A fitted model's guesses for possibly hypothetical materials (not first-principles results).

Calculations on CaPd2O2(SeO4) (P2_1/m) (calculated at 300 K) with ML-r2SCAN meta-GGA yield an isotopically pure lattice thermal conductivity of 4.3 W/(m·K).

Calculations on CuGa5S8 (P-4) with ML-r2SCAN+rVV10 yield a mean κ_lat at 300 K with no phonon–isotope scattering (r2SCAN phonon BTE) of 11.1 W/(m·K).